Formula & Theory & Interface energy [J/m²] \\
\hline
Mo3Ga/CdSe (0001) Schottky contact & ML-r²SCAN & 1.29 \\
Rh/AlN (10-10) Schottky contact & ML-r²SCAN & 2.66 \\
MgGa2/c-BN (110) Schottky contact & ML-r²SCAN & 3.33 \\
Er3Si5/c-BN (001) Schottky contact & ML-r²SCAN & 2.86 \\
Hf2Au/Si (110) Schottky contact, with segregated In & ML-r²SCAN & 0.58 \\
PtSi/GaAs (001) Schottky contact & ML-r²SCAN & 0.78 \\
PdSi/BP (110) Schottky contact & ML-r²SCAN & 1.56 \\
Ir2Si/GaN (000-1) Schottky contact & ML-r²SCAN & 1.42 \\
TiSb2/ZnO (10-10) Schottky contact & ML-r²SCAN & -1.23 \\
TiB/AlN (0001) Schottky contact & ML-r²SCAN & 2.18 \\
VNi2 on AlGaN2(000-1) & ML-r²SCAN & 1.74 \\
Ni/Si (110) Schottky contact & ML-r²SCAN & -1.51 \\
Zr2Ag/AlSb (001) Schottky contact & ML-r²SCAN & -0.08 \\
Er5Si3/InGaAs2 (110) Schottky contact & ML-r²SCAN & -0.97 \\
Cr3Si/In2AsP (110) Schottky contact & ML-r²SCAN & 1.93 \\
YAu on 6H-SiC(0001) & ML-r²SCAN & 1.49 \\
TaCr2/ZnTe (001) Schottky contact & ML-r²SCAN & 1.33 \\
LaB6 on Si(111), with segregated H & ML-r²SCAN & 1.37 \\
IrSn on CdTe(001) & ML-r²SCAN & 0.81 \\
LaSi on AlN(000-1) & ML-r²SCAN & 1.65 \\
FePt/Si (111) Schottky contact, with segregated Pt & ML-r²SCAN & -0.28 \\
ScGe/In2AsP (110) Schottky contact & ML-r²SCAN & -0.19 \\
LaOs2/ZnS (110) Schottky contact & ML-r²SCAN & -1.57 \\
HfGe2 on H-terminated diamond(001) & ML-r²SCAN & 1.38 \\
Nb5Si3/BP (001) Schottky contact & ML-r²SCAN & 1.68 \\
Ti3Pd5/ZnO (0001) Schottky contact & ML-r²SCAN & -1.52 \\
NiSi2/SiGe (001) Schottky contact & ML-r²SCAN & 0.78 \\
Mo3Ge on InGaAs2(110) & ML-r²SCAN & 1.42 \\
Nb3In/Si (110) Schottky contact & ML-r²SCAN & 0.09 \\
Pt3Si/3C-SiC (001) Schottky contact & ML-r²SCAN & 0.40 \\
NbB2/InAs (001) Schottky contact & ML-r²SCAN & 1.38 \\
ScPd3/diamond (110) Schottky contact & ML-r²SCAN & 4.29 \\